Estimated by a model fitted to DFT

P4/mmm SrNb₄O₆(001) on top of P6₃/mmc Co(10-10); ML-estimated r²SCAN+rVV10; work of interfacial separation: 2.07 J/m²
P6₃/mmc Zr₂InN(0001) on top of P-31c Ti₃O(0001); ML-estimated r²SCAN+rVV10; work of interfacial separation: 4.01 J/m²
Pm-3m ScRh₃(100) on top of P4₂/nmc HfO₂(001); ML-estimated r²SCAN+rVV10 (remark: this method failed a lab check: work of separation); work of interfacial separation: 2.13 J/m²
Ta(110) in contact with TaC(110); ML-estimated r²SCAN+rVV10 (remark: this method has passed no lab check, and failed one on pairs that react); work of separation (WoS): 5.34 J/m²
Pm-3m HfIr3(110) on Pm-3n Nb3Au(100); ML-estimated r²SCAN+rVV10; work of interfacial separation: 5.55 J/m²
Pnma HfSi(210) on top of F-43m BeSe(100); ML-estimated r²SCAN+rVV10 (remark: this method failed a lab check: work of separation); work of interfacial separation: 1.36 J/m²
Im-3m Mo(100) on top of Fm-3m MnS(100); ML-estimated r²SCAN+rVV10 (remark: this method failed a lab check: work of separation); work of interfacial separation: 2.34 J/m²
R-3m RbSmS₂(10-14) on top of Pnma SnSe(100); ML-estimated r²SCAN+rVV10; work of interfacial separation: 0.51 J/m²
P-3m1 Sb2Te(0001) on P63/mcm Zr5Al3C(0001); ML-estimated r²SCAN+rVV10; work of interfacial separation: 2.22 J/m²
I4/mmm Ca₄Bi₂O(001) on top of P6₃mc ZnO(10-10); ML-estimated r²SCAN+rVV10; work of interfacial separation: 1.15 J/m²
I4₁/a CaWO₄(101) on top of Pnnm FeAs₂(001); ML-estimated r²SCAN+rVV10; work of interfacial separation: 0.77 J/m²
Pm-3n V₃Ge(110) on top of I4₁/amd YSi₂(001); ML-estimated r²SCAN+rVV10; work of interfacial separation: 4.6 J/m²